| compound | space group | case | functional | remark | result |
|---|---|---|---|---|---|
| Au(100)/GaAs(100) interface | - | - | ML-r²SCAN+rVV10 with HSE06 band edges | this method failed a lab check | Φ$_{Bn}$ 0.92 eV |
| Ge3NiTi8F40 | Cm | (201) surface | ML-r²SCAN | - | surface energy 0.21 J/m² |
| cesium strontium copper sulfide Cs$_2$Sr$_3$Cu$_{22}$S$_{15}$ | Cmce, no. 64 | - | ML-r²SCAN | - | estimated band gap 0.69 eV |
| calcium yttrium carbide CaY$_2$C$_6$ | I4/mmm, no. 139 | - | ML-r²SCAN | - | resistivity ρ at 300 K 20.0 micro-ohm cm |
| glassy In$_{0.18}$Te$_{0.82}$ | - | - | ML-r²SCAN+rVV10 | a learned potential made the glass | Young's modulus of elasticity 21.4 GPa |
| zinc beryllium telluride Zn$_3$BeTe$_4$ | I$\bar{4}$2m, no. 121 | Ru substituting for Be (Ru$_\text{Be}$) | ML-DD-RSH-CAM | further charges may be stable | E(0/1-) - E$_{VBM}$ 2.01 eV |
| SrTe | Fm-3m | Te migration by the interstitial mechanism, path: the easiest | ML-HSE06 on a learned potential's paths | - | migration barrier 0.14 eV |
| MoS$_2$ monolayer in contact with Cd(0001) | - | - | ML-r²SCAN+rVV10 | - | ideal work of separation (unrelaxed) 0.49 J/m² |
| potassium calcium hafnium fluoride K$_2$CaHfF$_8$ | I$\bar{4}$, no. 82 | - | ML-r²SCAN | - | compression modulus 61 GPa |
| technetium indium nitride Tc$_5$In$_2$N$_3$ | R$\bar{3}$m, no. 166 | - | ML-r²SCAN | - | formation energy -0.09 eV/atom |
| DyFeCo3Ga | P2/m | - | ML-r²SCAN | 4f levels left out | estimated band gap 0.00 eV |
| Sr2CuAsSe5 | Cmc21 | - | ML-r²SCAN | - | unscreened plasma frequency 1.79 eV |